Source of all values: a machine-learned model estimating the named method's output, not calculations or measurements. Some random noise has been added.

The short answer is that the ML-predicted HSE06 association energy (neutral pair from neutral constituents, positive = bound) for Fe on Si's site next to Se on Si's site in zinc-blende SiGe (F-43m, an ordered alloy) is 2.0 eV.
Density functional theory with ML-predicted HSE06 puts the complex binding energy (neutral defects, isolated defects minus complex) for the complex formed by a Mn dopant on a Si site and a Ni dopant on a Zr site in zircon-type ZrSiO$_{4}$ at about 2.01 eV.
When the (Cr_i + Li_Ga) complex in zinc-blende GaAs is treated with ML-predicted HSE06, the binding energy (positive if they attract) (between neutral defects) is about 2.4 eV.
Using ML-predicted r²SCAN+rVV10, we find that the film-substrate work of separation (including relaxation, with the impurity remaining on the surface where it is more stable) for Ga(010) on rutile-structured MgF2(100) with chlorine at an areal density of 8.0 nm^-2 where the two meet (remark: this method failed a lab check: a work of adhesion's change between two substrates) is 0.3 J m-2.
Question: For germanium on the Si sublattice in the interfacial region of ScSi/Si(111) (remark: an idealized interface), what is the bulk-to-interface transfer energy (dopant energy at the best interface site minus that in the semiconductor) in ML-predicted r2SCAN? Answer: -0.3 eV.
We report the ML-predicted HSE06 binding energy (positive if they attract) (between neutral defects) for a complex of a substitutional La impurity at the Ge site and a substitutional P impurity at the Si site (La_{Ge}–P_{Si}) in zinc-blende Si0.5Ge0.5 (ordered alloy phase) as about 2.3 eV.
The table lists the ML-predicted HSE06 binding energy for neutral pair from neutral constituents (> 0 is attractive) for a pair made of a zirconium interstitial and a tungsten interstitial (Zr_i–W_i) in anatase titania as -0.3 eV.
Here the incremental binding energy (separate cluster and interstitial minus the combined complex, all neutral) for the Te3V cluster in germanium (Ge) after capturing the aluminum interstitial is given by ML-predicted HSE06 as about 1.7 eV.
